# ML estimates for known or invented materials (not simulated directly)

[ML-r2SCAN+rVV10] Ba1 Cu1 Se3 Th1 (space group Cmcm, orthorhombic): bulk over shear modulus = 2.25